A fitted model's guesses (not first-principles results)

When Cs9Na3B4P8O32 (space group C2/c) is calculated with ML-DFT (r2SCAN), the vibrational contribution to the free energy at 298 K is 51 meV/atom.

When Be2MnF6 (space group P-31m) is calculated with ML-r2SCAN+U, the vibrational contribution to the free energy at 298 K is 47 meV/atom.

We ran ML-r2SCAN+rVV10 on AgAlTeS (space group I212121) and found that its vibrational contribution to the free energy at 298 K is -30 meV/atom.

We ran ML-r2SCAN+rVV10 on Hg2TeS5 (space group P1) and found that its vibrational contribution to the free energy at 298 K is -40 meV/atom.

We ran ML-DFT (r2SCAN) on CaCd2P2 (space group P-3m1) and found that its vibrational contribution to the free energy at 298 K is -26 meV/atom.

We ran ML-r2SCAN+rVV10 on Cs4Te2Se3S3 (space group R3) and found that its vibrational contribution to the free energy at 298 K is -69 meV/atom.

We ran ML-r2SCAN+U on Be2NiTa2O8 (space group C2/c) and found that its vibrational contribution to the free energy at 298 K is 63 meV/atom.

We ran ML-DFT (r2SCAN) on Na2In2GeSe6 (space group Cc) and found that its vibrational contribution to the free energy at 298 K is -46 meV/atom.

When BeSnO2 (space group I-42d) is calculated with ML-DFT (r2SCAN), the vibrational contribution to the free energy at 298 K is 49 meV/atom.

When Cd2Ge2AsP3 (space group C2) is calculated with ML-r2SCAN+rVV10, the vibrational contribution to the free energy at 298 K is -12 meV/atom.

We ran ML-DFT (r2SCAN) on Tl3Ag3TeSe2F6 (space group P4/mmm) and found that its vibrational contribution to the free energy at 298 K is -52 meV/atom.

We ran ML-DFT (r2SCAN) on Na4CrTi3S8 (space group R3m) and found that its vibrational contribution to the free energy at 298 K is -1 meV/atom.

We ran ML-DFT (r2SCAN) on NaBa2IO6 (space group P21/c) and found that its vibrational contribution to the free energy at 298 K is 20 meV/atom.

We ran ML-DFT (r2SCAN) on Sr5Pd3Pt2F20 (space group Pmm2) and found that its vibrational contribution to the free energy at 298 K is 2 meV/atom.

We ran ML-DFT (r2SCAN) on NaLiB2As2H10 (space group P-1) and found that its vibrational contribution to the free energy at 298 K is 152 meV/atom.

When TlCd2O2(BO3) (space group P2/m) is calculated with ML-r2SCAN+rVV10, the vibrational contribution to the free energy at 298 K is 34 meV/atom.